compound  symmetry  functional  widest phonon gap [cm-1]
LaO9Ta3  P21/m  ML-DFT-r2SCAN  14